ML estimates for possibly hypothetical materials.

non-crystalline Ag14As35S51
functional: ML-r2SCAN with HSE06's shift
remark: a learned potential made the glass; this method failed a lab check
predicted Tauc-plot optical bandgap: 1.51 eV

MnFeSi5 (Cmmm, No. 65)
functional: ML-DFT (r2SCAN)
intrinsic resistivity at 300 K: 54 μΩ·cm

CaTi/amorphous HfSiO4
functional: ML-DFT (r2SCAN)
remark: a learned potential made the glass
unrelaxed work of adhesion: 2.77 J/m2

Na6Tl4Pd5Br6Cl14 (Cmmm, No. 65)
functional: ML-r2SCAN+rVV10
predicted VBM–CBM gap: 1.00 eV